Machine-learning estimates, not calculations

With estimated HSE06, we obtain for Ca on La's site next to I on O's site in hexagonal La2O3 in P-3m1 (remark: shallow levels aren't counted) an ε(+4/+6) − E$_v$ of 0.28 eV.
Calculations on an interstitial Ni atom neighboring a substitutional Ti impurity at the Hf site (Ni$_{i}$–Ti$_{Hf}$) in monoclinic hafnium(IV) oxide in No. 14 with ML-estimated HSE06 (remark: shallow levels aren't counted) yield an ε(0/+1) − E$_v$ of 3.16 eV.
With ML-estimated r2SCAN, we obtain for W migration by the interstitial mechanism in SnO2 in P42/mnm (rutile, charge +4) a migration barrier of 1.38 eV.
With estimated HSE06, we obtain for a substitutional Ca impurity at the Ga site neighboring a substitutional C impurity at the As site (Ca$_{Ga}$–C$_{As}$) in CuAu-I ordered InGaAs$_2$ in No. 115 (long-range-ordered alloy) a binding energy E$_b$ ((C$_{As}$–Ca$_{Ga}$)$^{-1}$ formed from C$_{As}^{-1}$ + Ca$_{Ga}^{-1}$ + h⁺, energy cost of separating the pair) of 0.21 eV.
With ML-HSE06, we obtain for an interstitial Cl atom neighboring a substitutional Zn impurity at the Al site (Cl$_{i}$–Zn$_{Al}$) in 2H-aluminium nitride a binding energy E$_b$ (Fermi level in the middle of the gap, energy cost of separating the pair) of 1.14 eV.
Calculations on Ti on Ga's site next to interstitial Be in wurtzite GaN in P63mc with surrogate HSE06 yield a binding energy E$_b$ (neutral pair from neutral constituents, energy cost of separating the pair) of 0.68 eV.
Calculations on As migration by the vacancy mechanism in ZrO2 in P21/c (monoclinic, on O's site, paired with a vacancy of O, charge +1) with ML-estimated r2SCAN yield a migration barrier of 2.54 eV.
With estimated HSE06, we obtain for a substitutional Sr impurity at the Mg site neighboring a substitutional Al impurity at the Mg site (Sr$_{Mg}$–Al$_{Mg}$) in magnesium monoxide in No. 225 a binding energy E$_b$ (neutral pair from neutral constituents, energy cost of separating the pair) of 0.06 eV.